Estimated by a model fitted to DFT

alpha-Al2O3 (space group R-3c), nearest-neighbor pair of an O_i interstitial and a Be_i interstitial by ML-predicted HSE06 → charge-conserving binding energy for Be_i(+2) + O_i(+1) → Be_i–O_i(+3) -0.6 eV
silicon, Cl_Si-Sb_Si complex by ML-HSE06 → fixed-charge binding energy for Cl_Si(0) + Sb_Si(+1) + e⁻ → Cl_Si–Sb_Si(0) 1.23 eV